Predictions of a model fitted to DFT (not simulated directly)

Task: estimate the ML-r²SCAN result for FrSiNbO5 in C2/c.
Answer: dimensionless Fröhlich hole–phonon coupling constant 6.4

Task: estimate the ML-r2SCAN+rVV10 and r2SCAN result for K2TeSe2 in P2/c.
Answer: dimensionless Fröhlich hole–phonon coupling constant 2.01

Task: estimate the ML-r2SCAN+rVV10 and r2SCAN result for SiS in C2.
Answer: dimensionless Fröhlich hole–phonon coupling constant 0.55

Q: What does ML-r²SCAN give for ZrMg6O8 in Fm-3m?
A: The dimensionless Fröhlich hole–phonon coupling constant is 5.9.